Neural-network predictions for known or invented materials (not first-principles results):

With ML-r²SCAN+rVV10, we obtain for the NbC(100)–single-layer Sb$_{2}$Te$_{3}$ interface a W$_{ad}$ (unrelaxed) of 0.68 J/m².